Estimates for ideal, clean interfaces

With surrogate r²SCAN+rVV10, we obtain for MoO2 (101) (P42/mnm) on top of InN (10-10) (P63mc) (remark: this method failed a lab check: work of separation) an interface separation energy of 1.3 J m⁻². With surrogate r²SCAN+rVV10, we obtain for CoGa (110) (Pm-3m) on top of Gd2BiO2 (103) (I4/mmm) an interface separation energy of 1.5 J m⁻². Calculations on ZnP2 (001) (P43212) on top of MgCN2 (01-12) (R-3m) with surrogate r²SCAN+rVV10 yield an interface separation energy of 0.7 J m⁻². With surrogate r²SCAN+rVV10, we obtain for CaZrO3 (001) (Pnma) on top of ZnGeAs2 (110) (I-42d) an interface separation energy of 1.1 J m⁻². Calculations on P6422 TaSi2(0001) on Fm-3m AcH2(110) with surrogate r²SCAN+rVV10 yield an interface separation energy of 1.9 J m⁻². With surrogate r²SCAN+rVV10, we obtain for CdTe (110) (F-43m) on top of NiF2 (110) (P42/mnm) an interface separation energy of 0.6 J m⁻². Calculations on SiTe2 (10-10) (P-3m1) on top of CuAu3 (110) (Pm-3m) with surrogate r²SCAN+rVV10 yield an interface separation energy of 1.2 J m⁻². Calculations on WC (10-11) (P-6m2) on top of PtCoO2 (0001) (R-3m) with surrogate r²SCAN+rVV10 yield an interface separation energy of 6.5 J m⁻². Calculations on P-31c Ti3O(0001) on P63/mmc Ti2GaC(0001) with surrogate r²SCAN+rVV10 yield an interface separation energy of 4.5 J m⁻². With surrogate r²SCAN+rVV10, we obtain for Ta (100) (Im-3m) on top of NbP (001) (I41md) an interface separation energy of 6.4 J m⁻². With surrogate r²SCAN+rVV10, we obtain for Pb (001) bonded to LaScO3 (010) (orthorhombic perovskite type) (remark: this method failed a lab check: a work of adhesion's change between two substrates) a work of interfacial separation per unit area of 1 J m⁻². With surrogate r²SCAN+rVV10, we obtain for AlTi4N3 (0001) (P63/mmc) on top of Er (0001) (P63/mmc) an interface separation energy of 3.3 J m⁻². With surrogate r²SCAN+rVV10, we obtain for Ho (0001) (P63/mmc) on top of WC (10-11) (P-6m2) an interface separation energy of 3.8 J m⁻². Calculations on La (001) bonded to NbB (111) (CrB type) with surrogate r²SCAN+rVV10 (remark: this method has passed no lab check, and failed one on pairs that react) yield a work of interfacial separation per unit area of 2.9 J m⁻². With surrogate r²SCAN+rVV10, we obtain for CuAl (11-2) (C2/m) on top of ScNi2 (111) (Fd-3m) an interface separation energy of 3.6 J m⁻². With surrogate r²SCAN+rVV10, we obtain for LaCuO3 (10-14) (R-3c) on top of Mg2Si (110) (Fm-3m) (remark: this method failed a lab check: work of separation) an interface separation energy of 3.6 J m⁻².